Surrogate-model predictions

silicon, single Ni interstitial and a single Pd atom replacing Si on neighbouring sites | surrogate HSE06 | binding energy (positive if they attract) (Pd_Si(-1) + Ni_i(0) → Pd_Si–Ni_i(-1)): 0.53 eV
4H-SiC, interstitial Cr paired with a N interstitial | ML-predicted HSE06 | neutral binding energy: 2.63 eV
θ-Al2O3, 1NN complex of a single Ti atom replacing Al with the Fe-on-Al substitution | ML-estimated HSE06 | neutral complex dissociation energy: 0.49 eV
wurtzite AlN (P63mc), nearest-neighbor pair of P substituting for Al and Li in place of one Al atom | estimated HSE06 | binding energy with pair and constituents neutral: 7.35 eV
BN (F-43m), Ba atom occupying a B site paired with a missing B atom | surrogate HSE06 | binding energy (positive if they attract) (Ba_B(-1) + v_B(0) → Ba_B–v_B(-1)): 3.67 eV
zinc-blende CdTe, Hf on Cd's site next to Na on Cd's site | ML-HSE06 | binding energy with the Fermi level at mid-gap: 0.59 eV
zinc-blende SiGe, Sb_Si-F_i complex, an ordered alloy | ML-estimated HSE06 | binding energy associated with Sb_Si(+1) + F_i(+1) → Sb_Si–F_i(+2): -0.32 eV
MgO (Fm-3m), K_i interstitial beside a Sc atom occupying a Mg site | ML-HSE06 | binding energy at E_F = the conduction band's bottom: 0.52 eV
hexagonal La2O3, nearest-neighbor pair of an extra, interstitial Cl atom and a Ca atom occupying a La site | ML-estimated HSE06 | binding energy (positive if they attract) (between neutral defects): 2.45 eV
rutile TiO2, sulfur at an oxygen site beside a La_Ti substitution | ML-HSE06 | neutral binding energy: 0.72 eV
α-GaN, Mo_Ga substitution beside a Fe atom occupying a Ga site | estimated HSE06 | fixed-charge binding energy for Fe_Ga(-1) + Mo_Ga(0) → Fe_Ga–Mo_Ga(-1): 0.29 eV
rutile GeO2, La on Ge's site next to interstitial K | estimated HSE06 | binding energy (positive if they attract) (La_Ge(+1) + K_i(+1) → La_Ge–K_i(+2)): 0.14 eV
β-Ga2O3, silicon substituting for gallium beside silicon substituting for gallium | estimated HSE06 | energy gain upon Si_Ga(+1) + Si_Ga(+1) → Si_Ga–Si_Ga(+2): -0.3 eV
zinc-blende InP (F-43m), substitutional O on the P sublattice beside Na on the In site | ML-predicted HSE06 | energy lowering upon pairing, Na_In(-1) + O_P(+1) → Na_In–O_P(0): 1.44 eV
diamond-cubic Ge (Fd-3m), B on Ge's site next to vanadium (V, which isn't a vacancy) on Ge's site | ML-estimated hybrid DFT (HSE06) | complex binding energy (B_Ge^-1 + vanadium_Ge^-1 -> (B_Ge–vanadium_Ge)^-2, energy cost of separating the pair): -0.25 eV
ferroelectric orthorhombic HfO2, Mn_i-O_i complex | surrogate HSE06 | binding energy (Fermi level at the conduction band's bottom): -0.02 eV
monoclinic ZrO2, Re_Zr-Sc_Zr complex | surrogate HSE06 | fixed-charge binding energy (q = -3): -0.31 eV
zinc-blende GaSb (F-43m), nearest-neighbor pair of Sn on the Ga site and Li in place of one Ga atom | surrogate HSE06 | binding energy (positive if they attract) (Li_Ga(-2) + Sn_Ga(+1) → Li_Ga–Sn_Ga(-1)): 0.42 eV
wurtzite ZnO, C_O-Co_i pair | ML-estimated HSE06 | neutral binding energy: 1.74 eV
HfZrO4 (Pc), one Mg atom in place of a host Zr atom as a nearest neighbour of a single Si atom replacing Hf, an ordered alloy | ML-predicted HSE06 | binding energy in the neutral charge state: 1.31 eV
zinc-blende GaAs, Fe_Ga-Li_Ga complex | estimated HSE06 | pair binding energy at total charge -2: 0.04 eV
quartz (SiO2) (P3221), Mg on Si's site next to interstitial Fe | ML-HSE06 | complex binding energy with E_F at the conduction band's bottom: 0.43 eV
zinc-blende GaP, Cl at an interstitial site paired with Na occupying one Ga site at nearest-neighbour distance | ML-predicted HSE06 | binding energy (positive if they attract) (Na_Ga(-1) + Cl_i(+1) → Na_Ga–Cl_i(0)): 1.18 eV
crystalline InGaZnO4, with Ga and Zn ordered in rows, first-neighbour pair formed by the Si-on-Ga substitution and one O atom in place of a host Ga atom | estimated HSE06 | complex binding energy for total charge +1: 0.5 eV